Learned estimates of DFT results (not first-principles results).

When Hf1 Mn9 Ti2 [No. 166] is calculated with ML-r2SCAN, the C_abs/V of a small sphere in water (700–1350 nm) is 3.75 μm²/μm³.
When Ce1 K1 Te2 [No. 166] (at 300 K) is calculated with ML-r2SCAN+rVV10, the LTC along the c-axis is 2.04 W/m-K.